Output of a DFT surrogate for known or invented materials

β-AlIn0.5Ga0.5O3/β-In0.25Ga1.75O3 on β-Ga2O3(010)
functional: an ML model of a dielectric-dependent hybrid + spin-orbit coupling
remark: this method failed a lab check
electron barrier from the first layer into the second: -0.3 eV

film of Bi3Ga on amorphous HfO2
functional: ML-r²SCAN
remark: a learned potential made the glass
unrelaxed work of separation: 0.4 J/m²

cubic TiVOs2 (110) (Fm-3m, No. 225)
functional: ML-r²SCAN
surface energy: 2.8 J/m²

β-Al1.5Ga0.5O3/β-Al0.25In0.25Ga1.5O3 on β-Al0.25Ga1.75O3(−201)
functional: an ML model of a dielectric-dependent hybrid + spin-orbit coupling
remark: this method failed a lab check
hole barrier from the first layer into the second: -0.5 eV

amorphous Ta0.71Mg0.19Si0.1 alloy
functional: ML-r²SCAN
remark: a learned potential made the glass; the modulus is about 15% above a fully relaxed glass's
Young's modulus: 125 GPa

hexagonal CaMn6Sn6 (P6/mmm, No. 191)
functional: ML-r²SCAN
plasma frequency: 3.2 eV

tetragonal Fr2MnCl4F2 (I4/mmm, No. 139)
functional: ML-HSE06
estimated band gap: 2.4 eV

a-Si0.78Al0.18Ta0.04O1.93
functional: an ML model of a learned potential
density: 2.4 g/cm³

monoclinic Cu2HgGeTe2Sb2 (C2, No. 5), neutral Cu vacancy, copper chemical potential at its upper limit
functional: ML-r2SCAN+rVV10
formation energy: 0.3 eV

hexagonal Ce12Re5C15 (P-62m, No. 189)
functional: ML-r²SCAN
bulk modulus: 119 GPa

LiAgSe6 (P21)
functional: ML-r2SCAN and r2SCAN+rVV10
static dielectric constant: 13

hexagonal Au (P63/mmc, No. 194), Ag at infinite dilution
functional: ML-r²SCAN
heat of solution from its element: -0.2 eV

Al6Cr5In5Ga4O30 (Cmc21)
functional: ML-PBEsol+U
electronic permittivity: 4.5

amorphous P53Ti42Ge5 oxide
functional: ML-r²SCAN
remark: a learned potential made the glass
static dielectric constant: 11

Pm-3m RuAl(100) on Pbcn MgTe2O5(010)
functional: ML-r2SCAN+rVV10
remark: this method failed a lab check
work of separation: 2.4 J/m²

a-B0.39Si0.31Mg0.3O1.505
functional: ML-r2SCAN+rVV10
remark: a learned potential made the glass
formation energy: -2.8 eV/atom